tetragonal ScLa6Ca (#123); ML-r²SCAN; energy of the lowest plasmon mode 10 eV
cubic Cr2In3La5 (#199); ML-r²SCAN; energy of the lowest plasmon mode 11 eV
tetragonal CdCu2Ca5 (#140); ML-r²SCAN; energy of the lowest plasmon mode 9 eV
tetragonal Pt2RuTa (#139); ML-r²SCAN; energy of the lowest plasmon mode 15 eV
cubic Co2TiMg3 (#227); ML-r²SCAN; energy of the lowest plasmon mode 13 eV
monoclinic La6Ge2As3Te (#12); ML-r²SCAN; energy of the lowest plasmon mode 12 eV
HfRhIrSn (F-43m); ML-r²SCAN; energy of the lowest plasmon mode 16 eV
orthorhombic MoTiB3 (#63); ML-r²SCAN; energy of the lowest plasmon mode 24 eV